According to ML-r2SCAN meta-GGA, HfSr4Ge7O20(2-10) surface (space group P-1) (from the bulk band edges) has an IP of 7.11 eV.
According to ML-HSE06 hybrid DFT, the (001) surface of LiZn2GaS4 (space group I-42m) (from the bulk band edges) has an IP of 6.42 eV.